Every entry in this file is a machine-learned estimate of what the listed functional would return, not a calculated or measured result. Some random noise has been added.

Note on a pair made of a scandium interstitial defect and a substitutional germanium atom in diamond cubic silicon: binding energy for neutral defects (> 0 is attractive) with ML-estimated HSE06 is about 0.3 eV.
Result for an interface between La3In and Si(100) containing a substitutional bismuth atom (remark: an idealized interface), ML-estimated r2SCAN level, interfacial segregation energy (energy at the preferred interface site, taking the semiconductor interior as zero): -2.02 eV.
This section concerns a nearest-neighbor Al<sub>Ca</sub>–As<sub>Ca</sub> pair in fluorite CaF<sub>2</sub>, whose binding energy (positive if they attract) (between neutral defects) in ML-estimated HSE06 is 1.2 eV.
In ML-estimated r2SCAN, the segregation energy associated with interstitial lithium placed at the Rh2Ge-on-SiGe(100) interface (remark: an idealized interface) is -0.9 eV.
Note that the ML-estimated r2SCAN segregation energy (negative when the best interface site is more stable than a site inside the semiconductor) for the manganese interstitial at the interface that SiGe(100) forms with LaSe (remark: an idealized interface) is -0.8 eV.
